Surrogate-model predictions

monoclinic Ir4Si5(10-1)/cubic VTc(111) interface
functional: surrogate r2SCAN+rVV10
ideal work of separation (W_sep): 4.29 J/m^2

tetragonal MnGa(001)/tetragonal LaCuOS(101) interface
functional: surrogate r2SCAN+rVV10
remark: this method failed a lab check: work of separation
ideal work of separation (W_sep): 1.84 J/m^2

Au(111) on Mo2B(101) (CuAl2 structure)
functional: surrogate r2SCAN+rVV10
remark: this method has passed no lab check, and failed one on pairs that react
separation work: 3.2 J/m^2

tetragonal Zr3Te(101)/hexagonal WC(10-11) interface
functional: surrogate r2SCAN+rVV10
ideal work of separation (W_sep): 3.87 J/m^2

Im-3m Cr(100) on F-43m CdTe(111)A
functional: surrogate r2SCAN+rVV10
remark: this method failed a lab check: work of separation
ideal work of separation (W_sep): 1.41 J/m^2

Pb(001) on Co-ended CoSi(111) (FeSi structure)
functional: surrogate r2SCAN+rVV10
remark: this method has passed no lab check, and failed one on pairs that react
separation work: 1.56 J/m^2

Cmcm NbB(001) on I4/mmm VNi3(112)
functional: surrogate r2SCAN+rVV10
ideal work of separation (W_sep): 4.93 J/m^2

P6/mmm BaAg5(10-10) on P-62m NaO(10-10)
functional: surrogate r2SCAN+rVV10
remark: this method failed a lab check: work of separation
ideal work of separation (W_sep): 1.57 J/m^2

Pnma NiSi(001) on R-3m As(0001)
functional: surrogate r2SCAN+rVV10
ideal work of separation (W_sep): 1.38 J/m^2

trigonal Ti3O(10-10)/orthorhombic Ti3B4(001) interface
functional: surrogate r2SCAN+rVV10
ideal work of separation (W_sep): 3.06 J/m^2

orthorhombic NdScO3(100)/rhombohedral RbLaO2(10-14) interface
functional: surrogate r2SCAN+rVV10
ideal work of separation (W_sep): 0.95 J/m^2

hexagonal AuSn(10-10)/orthorhombic Bi2TeO6(110) interface
functional: surrogate r2SCAN+rVV10
remark: this method failed a lab check: work of separation
ideal work of separation (W_sep): 1.61 J/m^2

cubic VTc(110)/tetragonal Ti2N(110) interface
functional: surrogate r2SCAN+rVV10
ideal work of separation (W_sep): 4.19 J/m^2

cubic TiW(110) [bcc (110)]/orthorhombic GdScO3(100) interface
functional: surrogate r2SCAN+rVV10
remark: this method failed a lab check: work of separation
ideal work of separation (W_sep): 2.59 J/m^2

Cmmm Nb5B6(010) on I4/mmm NbGa3(112)
functional: surrogate r2SCAN+rVV10
ideal work of separation (W_sep): 3.9 J/m^2

SnSe(100) [Pnma]/trigonal CaCd2As2(10-11) interface
functional: surrogate r2SCAN+rVV10
ideal work of separation (W_sep): 0.49 J/m^2

trigonal PtS2(0001)/orthorhombic CaSO4(100) interface
functional: surrogate r2SCAN+rVV10
ideal work of separation (W_sep): 0.27 J/m^2

hexagonal Tc(10-11)/cubic Bi12GeO20(110) interface
functional: surrogate r2SCAN+rVV10
remark: this method failed a lab check: work of separation
ideal work of separation (W_sep): 2.43 J/m^2

cubic Rh(110)/trigonal Sc2C(0001) interface
functional: surrogate r2SCAN+rVV10
ideal work of separation (W_sep): 4.29 J/m^2

cubic AlSb(111)B/rhombohedral Bi4Te3(10-14) interface
functional: surrogate r2SCAN+rVV10
ideal work of separation (W_sep): 0.93 J/m^2

Mg(0001)–β-silicon nitride-structured Si3N4(10−10) interface
functional: surrogate r2SCAN+rVV10
remark: this method failed its lab check
separation work: 1.14 J/m^2

Pbcn W2C(111) on P63/mmc Hf(10-10)
functional: surrogate r2SCAN+rVV10
ideal work of separation (W_sep): 4.99 J/m^2

P4/nmm LaCuOSe(101) on R-3 Y6WO12(11-20)
functional: surrogate r2SCAN+rVV10
ideal work of separation (W_sep): 1.03 J/m^2

hexagonal TiB2(0001)/hexagonal TlInS2(0001) interface
functional: surrogate r2SCAN+rVV10
remark: this method failed a lab check: work of separation
ideal work of separation (W_sep): 1.08 J/m^2

cubic Ba3SnO(100)/rhombohedral LiCoO2(10-14) interface
functional: surrogate r2SCAN+rVV10
remark: this method failed a lab check: work of separation
ideal work of separation (W_sep): 1.48 J/m^2

hexagonal NiSb(10-11)/orthorhombic AuSn4(001) interface
functional: surrogate r2SCAN+rVV10
ideal work of separation (W_sep): 1.9 J/m^2

orthorhombic CuTe(001)/trigonal MgBr2(0001) interface
functional: surrogate r2SCAN+rVV10
remark: this method failed a lab check: work of separation
ideal work of separation (W_sep): 0.21 J/m^2

hexagonal YB2(10-11)/monoclinic TaON(100) interface
functional: surrogate r2SCAN+rVV10
remark: this method failed a lab check: work of separation
ideal work of separation (W_sep): 1.79 J/m^2

tetragonal CoPt(101)/trigonal ZrTe2(0001) interface
functional: surrogate r2SCAN+rVV10
ideal work of separation (W_sep): 1.03 J/m^2

orthorhombic TiSi(110)/tetragonal ZrH2(101) interface
functional: surrogate r2SCAN+rVV10
ideal work of separation (W_sep): 2.21 J/m^2

tetragonal Ta2Ni(101)/hexagonal Ti2AlC(0001) interface
functional: surrogate r2SCAN+rVV10
ideal work of separation (W_sep): 4.4 J/m^2

Pmmn RuB2(100) on Imm2 SrSi6N8(110)
functional: surrogate r2SCAN+rVV10
remark: this method failed a lab check: work of separation
ideal work of separation (W_sep): 2.75 J/m^2